Estimated by a model fitted to DFT

## polar orthorhombic hafnia-structured ZrO2 (100)–Sr (111) interface
estimated r²SCAN+rVV10 results
remark: this method failed a lab check: a work of adhesion's change between two substrates
W_sep: 1.47 J/m2

## F-43m ZnS(100) on F-43m ZnTe(100)
estimated r²SCAN+rVV10 results
W_sep: 0.8 J/m2

## ZnSb2O6 (100) with a V5Si3 (100) overlayer
estimated r²SCAN+rVV10 results
remark: this method failed a lab check: work of separation
W_sep: 4.31 J/m2

## Na3P (0001) with a Ni3P (101) overlayer
estimated r²SCAN+rVV10 results
remark: this method failed a lab check: work of separation
W_sep: 1.42 J/m2

## Li3Sb (100) with a CdCl2 (0001) overlayer
estimated r²SCAN+rVV10 results
W_sep: 0.38 J/m2

## Cmcm ZrTe5(010) on I4/mcm TlInSe2(100)
estimated r²SCAN+rVV10 results
remark: this method failed a lab check: work of separation
W_sep: 0.18 J/m2

## BaO (100) with a PrBr3 (10-11) overlayer
estimated r²SCAN+rVV10 results
W_sep: 0.26 J/m2

## CsF (110) with an YB12 (110) overlayer
estimated r²SCAN+rVV10 results
remark: this method failed a lab check: work of separation
W_sep: 1.01 J/m2